Machine-learning estimates, not calculations

Task: estimate the ML-predicted r2SCAN+rVV10 result for Fm-3m Cu(110) on R-3c Ni3C(01-12).
Answer: work of separation 4.13 J/m²

Task: estimate the ML-predicted r2SCAN+rVV10 result for C (111) (Fd-3m) on top of GeSb2Te4 (0001) (R-3m).
Answer: work of separation 1.08 J/m²

Task: estimate the ML-predicted r2SCAN+rVV10 result for the Na (110)/Al-terminated AlB2 (0001) interface (remark: this method has passed no lab check, and failed one on pairs that react).
Answer: work of separation 0.95 J/m²

Task: estimate the ML-predicted r2SCAN+rVV10 result for VB (010) (Cmcm) on top of LaCuO2 (01-12) (R-3m) (remark: this method failed a lab check: work of separation).
Answer: work of separation 2.52 J/m²

Task: estimate the ML-predicted r2SCAN+rVV10 result for As2O5 (100) (P2_12_12_1) on top of RbN3 (001) (I4/mcm).
Answer: work of separation 1 J/m²

Q: What does ML-predicted r2SCAN+rVV10 give for P63/mmc Co(0001) on P4/nmm SrTiN2(001) (remark: this method failed a lab check: work of separation)?
A: The work of separation is 1.09 J/m².

Q: What does ML-predicted r2SCAN+rVV10 give for Cs2ZrCl6 (111) (Fm-3m) on top of ZnS (111)B (F-43m)?
A: The work of separation is 0.44 J/m².

Task: estimate the ML-predicted r2SCAN+rVV10 result for the Ba (110)/Ti5Si3 (10−10) interface (remark: this method has passed no lab check, and failed one on pairs that react).
Answer: work of separation 1.85 J/m²

Q: What does ML-predicted r2SCAN+rVV10 give for Nb2B3 (010) (Cmcm) on top of TeO3 (0001) (R-3c) (remark: this method failed a lab check: work of separation)?
A: The work of separation is 5.75 J/m².

Q: What does ML-predicted r2SCAN+rVV10 give for Mo3Al2C (110) (P4_132) on top of LaSn3 (110) (Pm-3m)?
A: The work of separation is 2.52 J/m².

Task: estimate the ML-predicted r2SCAN+rVV10 result for As2Te3 (001) (C2/m) on top of MgI2 (0001) (P-3m1).
Answer: work of separation 0.2 J/m²

Q: What does ML-predicted r2SCAN+rVV10 give for the Pb (001)/NaTaO3 (010) interface (remark: this method failed a lab check: a work of adhesion's change between two substrates)?
A: The work of separation is 0.37 J/m².

Q: What does ML-predicted r2SCAN+rVV10 give for CoSi2 (110) (Fm-3m) on top of KYS2 (10-11) (R-3m) (remark: this method failed a lab check: work of separation)?
A: The work of separation is 0.8 J/m².

Q: What does ML-predicted r2SCAN+rVV10 give for TiIr3 (100) (Pm-3m) on top of HfB12 (111) (Fm-3m)?
A: The work of separation is 6 J/m².

Task: estimate the ML-predicted r2SCAN+rVV10 result for YPd3 (100) (Pm-3m) on top of LaSeF (10-10) (P6_3/mmc) (remark: this method failed a lab check: work of separation).
Answer: work of separation 1.1 J/m²

Task: estimate the ML-predicted r2SCAN+rVV10 result for the Li (110)/TiAl-terminated Ti3AlC (111) interface (remark: this method has passed no lab check, and failed one on pairs that react).
Answer: work of separation 1.83 J/m²